According to ML-DFT (r2SCAN), a (0001) slab of FrNiAsO₄ in No. 148 has a surface energy of 0.10 J/m2.

At the ML-DFT (r2SCAN) level, uranyl hydroxide in No. 58 shows a mean lattice thermal conductivity with one isotope of each element at 300 K by the Boltzmann equation in r2SCAN of 5.1 W/(m K).

According to an ML model of the study of a defect (r2SCAN, against HSE06's band edges), a lithium-site vacancy (VLi) in LiAs₃O₈ in No. 11 (remark: further charges may be stable) has a defect's formation energy in mid-gap, under the growth that favours it of 1.42 eV.

According to ML-r2SCAN+rVV10, lutetium pyrosilicate in No. 227 has a bulk modulus of 261 GPa.

At the ML-DFT (r2SCAN) level, Mg₂AlSbN₄ in No. 31 (remark: without LO-TO splitting) shows a highest zone-center phonon of 755 cm-1.

According to ML-hybrid DFT (HSE06), amorphous tantalum-germanium-selenium-sulfur (22 at.% Ta, 18 at.% Ge, 31 at.% Se and 29 at.% S) (remark: a learned potential made the glass) has an estimated gap without tail states of 2.22 eV.

According to ML-hybrid DFT (HSE06), GaAl₂Se₃ in No. 162 has an estimated band gap of 2.08 eV.

At the ML-r2SCAN with HSE06 band edges level, a phosphorus interstitial (Pᵢ) in bismuth phosphide in No. 5 (remark: further charges may be stable) shows a transition level above valence band (0/-1) of 0.42 eV.